Machine-learning estimates, not calculations

formula	symmetry	case	theory	remark	result
monoclinic HfO2	P21/c	nearest-neighbor pair of an extra, interstitial copper atom and interstitial copper	ML-HSE06	shallow levels aren't counted	transition level above valence band (+3/+2) 2.18 eV
4H-SiC	-	Be on the C sublattice with interstitial O as its nearest neighbour	estimated HSE06	shallow levels aren't counted	ε(+1/0) referenced to the valence band edge 0.59 eV
monoclinic ZrO2	-	one C atom in place of a host O atom in the first coordination shell of substitutional W on the Zr site	estimated HSE06	shallow levels aren't counted	transition level above valence band (-1/-2) 4.67 eV
wurtzite AlN	-	substitutional Si on the N site as a nearest neighbour of the N_i defect	ML-predicted HSE06	shallow levels aren't counted	ε(-2/-4) − E_V 5.47 eV